Estimates for ideal, clean interfaces

Td-WTe2(001)/tetragonal SrAu2O4(100) by ML-estimated r2SCAN+rVV10 (remark: this method failed a lab check: work of separation) → interface separation energy 0.68 J/m^2
Na(110) on BaWO4(101) (scheelite structure) by ML-estimated r2SCAN+rVV10 (remark: this method failed a lab check: a work of adhesion's change between two substrates) → work of interfacial separation per unit area 0.52 J/m^2